# Approximate values from a learned model for known or invented materials (not first-principles results)

We ran ML-HSE on rhombohedral Cd₂LaBiO₆ (R3̄) and found that its normal-incidence reflectivity from ε_∞ is 0.123.
When CaMnIn2Cu4 (P2/m) is calculated with ML-r²SCAN, the absorptive part ε_2 of the complex permittivity for 633 nm light is 16.6.